Please note that all values here are machine-learned estimates of the indicated method's results, not actual calculations or measurements. Some random noise has been added.

As for the Co(0001)/La2O3(0001) boundary decorated with 1.2e15 atoms/cm² of nitrogen (remark: not checked against measurements), the relaxed separation work (lower of the values for leaving the impurity on the film or on the substrate) with ML-estimated r²SCAN comes out at 0.9 J m-2.
In the case of the Pb(111)/NbB(010) interface with a sheet density of 4.8e14 boron atoms per cm² (remark: not checked against measurements), the relaxed work of separation from ML-estimated r²SCAN is 1.74 J m-2.
For Pd(111) on polar orthorhombic hafnia-type ZrO2(210) with 1.3e15 carbon atoms per square centimetre between them (remark: not checked against measurements), the ML-estimated r²SCAN relaxed separation energy per unit area is 0.2 J m-2.
Here the work of adhesion (energy per area to part the interface into relaxed surfaces, leaving the impurity where the energy is lower) for Ta(110) deposited over 5.5 atoms of oxygen per square nanometre on Ti2N(111) (remark: this method has passed no lab check, and failed one on pairs that react) is given by ML-estimated r2SCAN+rVV10 as 2.7 J m-2.
For the interfacial work of separation (both surfaces relaxed, impurity retained by the one that binds it more strongly) for Zr-terminated SrZrO3(101) coated with Cr(110), with boron at a dose of 1.3e15 cm^-2 at the boundary (remark: this method failed a lab check: a work of adhesion's change between two substrates), the ML-estimated r2SCAN+rVV10 value is about 2.49 J m-2.
The ML-estimated r2SCAN+rVV10 prediction for the film-substrate work of separation (including relaxation, with the impurity remaining on the surface where it is more stable) of the interface between Pd(111) and ZnWO4(010) containing 0.20 ML of nitrogen (remark: this method failed a lab check: a work of adhesion's change between two substrates) is about 0.67 J m-2.
For the relaxed separation energy per unit area for Sn(100) in contact with C-terminated WC(0001) across an interface containing 1.10 ML of sulfur (remark: this method has passed no lab check, and failed one on pairs that react), the ML-estimated r2SCAN+rVV10 value is about 0.76 J m-2.
